Estimates, from a fitted model

Columns: ML-estimated band gap [eV]; ML-estimated fusion temperature [K]; ML-estimated formation energy [eV/atom]; ML-estimated Debye temperature [K]; ML-estimated Young modulus [gigapascals]
GaAs0.03Sb0.97 | 0.66 961 -0.22 270 81
NaBe4P3 | 1.7 1658 -0.47 560 99
ordered KIn0.5Ga0.5O2 | 3.8 1670 -2.0 380 95
Mo0.4W0.6S2 (molybdenum tungsten sulfide) | 2.0 1568 -0.9 280 99
Sr3InHO4 | 3.3 1433 -2.4 310 86
CdSnAg2S4 (cadmium tin silver sulfide) | 1.8 1163 -0.43 200 41.3
Al0.47Ga0.53As | 2.0 1517 -0.51 360 107
Ba2CrAsS6 (C2/m) | 1.6 1269 -1.3 240 50.0